# Properties predicted by machine learning for known or invented materials (not first-principles results)

trigonal Nb2 O8 W1 (P-3m1, #164) was studied in ML-r²SCAN+SOC, where its spin-splitting parameter α of the valence band equals 0.0000 eV Å.